ML estimates for possibly hypothetical materials:

TlPtF3 in I4/mcm by ML-r²SCAN shifted to the HSE06 gap => birefringence value (Δn) at λ = 589 nm 0.116
P-3m1 Sc2C(01-11) on Fm-3m LiF(100) by ML-r²SCAN+rVV10 => shortest interatomic distance across the interface 2.24 Å
Ba2SnGe2 in Cmmm by ML-r²SCAN => unscreened free-electron (Drude) plasma energy 3.52 eV
K3NaMo2O8 in P-3m1 by ML-r²SCAN => estimated derivative of the band gap with respect to ln V 0.25 eV
Sr2BiAl3O8 in R3m by ML-r²SCAN => binding energy of the electron polaron 213 meV
Cr2IrNi in P4/mmm by ML-r²SCAN => Poisson's ratio σ 0.225
Sr5In2O8 in I4/mmm by ML-r²SCAN => band gap pressure coefficient 25 meV/GPa
SrLaCuO2S in Cmcm by ML-r²SCAN+rVV10 => elastic stiffness constant C33 134 GPa
ZrSiAt6 in P-31m by ML-r²SCAN+rVV10 shifted to the HSE06 gap => long-wavelength refractive-index anisotropy 0.40
Ca2La2MgHf3O12 in P1 by ML-r²SCAN => lattice contribution to the static dielectric constant 26.5
Ag10Pd4O13 in P-1 by ML-r²SCAN with spin–orbit coupling => linear spin-splitting coefficient of the conduction band 0.0000 eV Å
Mg2Be2B6O13 in C2 by ML-r²SCAN with spin–orbit coupling => r2SCAN-calculated gap including spin-orbit effects 7.07 eV